{"formula": "rhombohedral AgZn7Al8HfY7", "sg": "R3m", "xc": "ML-r²SCAN", "modulus of elasticity [GPa]": 133}
{"formula": "orthorhombic NbScGe", "sg": "Pnma", "xc": "ML-r²SCAN", "modulus of elasticity [GPa]": 155}
{"formula": "hexagonal ScSbTe", "sg": "P6/mmm", "xc": "ML-r²SCAN", "modulus of elasticity [GPa]": 86}
{"formula": "monoclinic V3NbB4", "sg": "C2/m", "xc": "ML-r²SCAN", "modulus of elasticity [GPa]": 544}
{"formula": "monoclinic ZrBi2CaS6", "sg": "P2_1/m", "xc": "ML-r²SCAN", "modulus of elasticity [GPa]": 53}
{"formula": "monoclinic V3CrO9", "sg": "C2/c", "xc": "ML-r2SCAN+U", "modulus of elasticity [GPa]": 76}
{"formula": "Ca2SnSe3", "sg": "Immm", "xc": "ML-r²SCAN", "modulus of elasticity [GPa]": 78}
{"formula": "orthorhombic CdAg5Np2", "sg": "Pbam", "xc": "ML-r²SCAN", "modulus of elasticity [GPa]": 69}
{"formula": "TaNbCo3Sn2", "sg": "R3m", "xc": "ML-GGA-PBEsol", "modulus of elasticity [GPa]": 207}
{"formula": "rhombohedral BiSm2Te", "sg": "R-3m", "xc": "ML-r²SCAN", "modulus of elasticity [GPa]": 85}
{"formula": "Ba24AlGa7As24", "sg": "Pnma", "xc": "ML-r2SCAN+rVV10", "modulus of elasticity [GPa]": 55}
{"formula": "tetragonal Sn4Rh3RuY2", "sg": "P-4m2", "xc": "ML-r²SCAN", "modulus of elasticity [GPa]": 71}
{"formula": "tetragonal Ni7Fe3Ga12Ta3La3", "sg": "I4/mmm", "xc": "ML-r²SCAN", "modulus of elasticity [GPa]": 166}
{"formula": "monoclinic Ru2BaP2", "sg": "C2/c", "xc": "ML-r²SCAN", "modulus of elasticity [GPa]": 127}
{"formula": "orthorhombic Al4PtNiY2", "sg": "Amm2", "xc": "ML-r²SCAN", "modulus of elasticity [GPa]": 154}
{"formula": "cubic Nb2ZrO7", "sg": "Pa-3", "xc": "ML-r2SCAN+U+rVV10", "modulus of elasticity [GPa]": 72}
{"formula": "monoclinic Cd2Si2As3P", "sg": "C2", "xc": "ML-r²SCAN", "modulus of elasticity [GPa]": 95}
{"formula": "layered perovskite TiLaLiO4", "xc": "ML-GGA-PBEsol", "modulus of elasticity [GPa]": 157}
{"formula": "hexagonal Au3Pt2Co3In", "sg": "P-62m", "xc": "ML-r²SCAN", "modulus of elasticity [GPa]": 120}
{"formula": "orthorhombic C4H6BeO5", "sg": "Pmn2_1", "xc": "ML-r2SCAN+rVV10", "modulus of elasticity [GPa]": 30.4}
{"formula": "rhombohedral MoHf3C4", "sg": "R-3m", "xc": "ML-r²SCAN", "modulus of elasticity [GPa]": 485}
{"formula": "hexagonal WSiP3", "sg": "P6_3/mmc", "xc": "ML-r²SCAN", "modulus of elasticity [GPa]": 99}
{"formula": "rhombohedral CsTa8C4Sn8", "sg": "R-3c", "xc": "ML-r²SCAN", "modulus of elasticity [GPa]": 81}
{"formula": "trigonal CrLuSbF6", "sg": "P3", "xc": "ML-r2SCAN+U+rVV10", "modulus of elasticity [GPa]": 55}